Neural-network predictions for possibly hypothetical materials (not calculations):

We ran ML-r2SCAN on Ga1 Hf2 Ir2 Re1 [P-3m1, no. 164] and found that its asymptotic Curie temperature is 65 K.
When CaZn(AsO4)(OH) [Pnma] is calculated with ML-r2SCAN, the predicted volume deformation potential of the minimum direct band gap is -0.59 eV.
When PuHBrCl [R3m] is calculated with ML-r2SCAN+rVV10 shifted to the HSE06 gap, the RI at 589 nm (polarization ⊥ c) is 2.04.
When Co5 La12 Sn1 [Immm, no. 71] is calculated with ML-r2SCAN, the cohesive energy (E_coh) is 4.25 eV per atom.
We ran ML-r2SCAN+rVV10 on a-Sc24B17O20H39 (ρ = 1.854 g/cm³) (remark: a learned potential made the glass; the potential biases the coordination) and found that its average CN is 5.4.
When Cr1 O6 Ta1 Ti1 [P-31c, no. 163] is calculated with ML-r2SCAN, the cohesive energy per atom with spin-orbit coupling (SOC) is 6.58 eV per atom.
We ran ML-r2SCAN+rVV10 on C20H20HgF6Y4P [I-4] and found that its effective electron mass in the c direction is 3.6 mₑ.
We ran ML-r2SCAN+rVV10 shifted to the HSE06 gap on CsK2SbBr6 [R3] and found that its direct absorption edge (α = 10 μm⁻¹) is 3.96 eV.
We ran ML-r2SCAN on VMoRuIn [I-4m2] and found that its ω_p,max is 3.63 eV.
When Ac2C [Cmce] is calculated with ML-r2SCAN+rVV10, the ε″ (interband, 2 eV) is 12.9.
When Ba2 Ca1 Ga1 Lu1 O8 [I4mm, no. 107] is calculated with ML-r2SCAN, the net magnetization is 0.010 μB per atom.
We ran ML-HSE06, of the electrons alone, at long wavelengths on Ca1 Mo1 O6 Sr2 [P2_1/c, no. 14] and found that its birefringence is 0.020.
When Ga2GeBr8 [C2/m] is calculated with ML-r2SCAN+rVV10, the spacing of the two lowest CBs is 0.49 eV.
We ran ML-r2SCAN+U on CH4Cu(HSeO3)2Cl [P2_12_12_1, no. 19] and found that its maximum atomic magnetic moment μ_max is 0.76 μ_B.
We ran ML-r2SCAN+SOC on H12 N4 S15 [P-1, no. 2] and found that its r²SCAN bandgap including SOC is 2.74 eV.
We ran ML-r2SCAN on As2 Bi6 La3 Ni6 [I4/mmm, no. 139] and found that its v_m is 1.99 km s⁻¹.
We ran ML-r2SCAN on Sr2MgTi4Ge3 [P-4m2] and found that its single-crystal elastic constant C44 is 50.8 GPa.
When In6 Mn1 [R-3m, no. 166] is calculated with ML-r2SCAN, the root-mean-square Fermi velocity is 6.57 ×10⁵ m/s.
When Hf-ended SrHfO3 (010) covered by Cu (001) is calculated with ML-r2SCAN+rVV10 (remark: this method failed a lab check), the contact angle θ is 111 °.
When NiFe5Al [P4/mmm] is calculated with ML-r2SCAN, the root-mean-square Fermi velocity is 4.73 ×10⁵ m/s.
We ran ML-r2SCAN+rVV10 on a film of As (0001) (R-3m) on YAg (111) (Pm-3m) and found that its closest atomic contact across the interface is 2.66 Å.
When Cs3 H8 Hg2 K1 [P-3m1, no. 164] is calculated with ML-r2SCAN, the spacing of the two lowest CBs is 0.36 eV.
We ran ML-r2SCAN on Zn5Cu2Sn2Pt5 [Pm] (remark: probably metallic, and in good metals electrons carry most of the heat) and found that its minimal lattice thermal conductivity (k_min) is 0.684 W/m-K.
We ran ML-r2SCAN on Ac1 Lu1 O6 U1 [P-31c, no. 163] and found that its predicted band gap including spin-orbit coupling is 1.97 eV.
We ran ML-r2SCAN+rVV10 on Sb2 Sr1 Zn2 [P4/n, no. 85] (300 K) and found that its phonon frequency below which 50% of the heat is carried is 33.6 cm⁻¹.
We ran ML-r2SCAN on Mn1 Ru4 [Pnnm, no. 58] and found that its first moment of the normalized phonon density of states is 182 cm⁻¹.
We ran ML-r2SCAN+rVV10 on Ca2 La1 Ru1 [Cmcm, no. 63] and found that its spin polarization at the Fermi level is 2 %.
We ran ML-r2SCAN on Ba6Y2Al4O15 [C2] (at 300 K) and found that its lattice thermal conductivity along the c axis is 1.22 W/m-K.
We ran ML-r2SCAN on Au3 Ba2 Si1 [Pmm2, no. 25] and found that its longitudinal wave velocity is 3.01 km s⁻¹.
When Au2 Cu3 Pt1 [P1, no. 1] is calculated with ML-r2SCAN, the α_s (opaque sample) is 30.1 %.
We ran ML-r2SCAN on Al1 Ba1 P2 Ti1 [I-4m2, no. 119] and found that its longitudinal wave velocity is 5.20 km s⁻¹.
We ran ML-r2SCAN on a (100)-oriented B1 Ni1 O7 P2 surface [P2_1/c, no. 14] (from the bulk band edges) and found that its EA is 4.39 eV.